Approximate values from a learned model for materials that may not exist (not calculations).

## Li4Ga3Si3O12Br (P-43n)
ML-r2SCAN results
vibrational free energy (600 K): -17 meV/atom

## Mg2AlFe2B7 (P63/mcm)
ML-r2SCAN results
resistivity times mean free path: 29.6 ×10⁻¹⁶ Ω m²

## orthorhombic Sc2Co2Zn (Immm, no. 71)
ML-r2SCAN results
volume: 15.7 Å³ per atom

## K4CoO4 (P-1), (10-1) surface, from the bulk band edges
ML-r2SCAN+U results
electron affinity: 1.03 eV

## monoclinic SrLaAl3O7 (P21, no. 4)
ML-r2SCAN results
largest thickness coupling k2: 2.25 %

## monoclinic Sr2Ru6Sb (C2/m, no. 12)
ML-r2SCAN results
elastic constant (C12): 97 GPa

## Rb4AuPuCl8 (Cmmm)
ML-r2SCAN+U+rVV10 results
distance to the next conduction band of its spin: 0.04 eV

## Th8GaCu3C8 (P4/mmm)
ML-r2SCAN results
elastic constant (C66): 76.4 GPa

## CaAlGe3 (P4/nmm)
ML-r2SCAN results
Poisson ratio: 0.333

## trigonal Mg4Ta2O9 (P-3c1, no. 165)
ML-r2SCAN results
hole Frohlich coupling: 4.7

## monoclinic Cs2HgSnS4 (P2/c, no. 13)
ML-r2SCAN+rVV10 shifted to the HSE06 gap results
efficiency of an ideal solar cell 0.5 μm thick by direct absorption: 2.7 %

## tetragonal LaGdFe2H6 (P4/mmm, no. 123)
ML-r2SCAN results
net magnetic moment: 0.001 μB per atom

## monoclinic CaCu2O4 (C2/c, no. 15)
ML-r2SCAN+U results
mean field temperature: 29 K

## tetragonal Hf4MnCr8Ni5Ir (P4mm, no. 99)
ML-r2SCAN results
interband ε2 (1.5 eV): 30.1

## amorphous Al61Hf21Ta12B6 oxide
ML-r2SCAN+rVV10 results
remark: a learned potential made the glass
mean bond length: 1.896 Å

## triclinic Tl2Sb2TeSe2S (P-1, no. 2)
ML-r2SCAN + SOC results
conduction spin splitting: 0.0 meV